Hg1 Na2 O2 (space group #139), interstitial H (H_{i})
functional: ML-DD-RSH-CAM
remark: further charges may be stable
transition level above valence band (0/-1): 4.1 eV

Ga3Cu gate electrode on a-Al2O3
functional: ML-r2SCAN meta-GGA
remark: a learned potential made the glass; this method failed a lab check
effective work function: 3.9 eV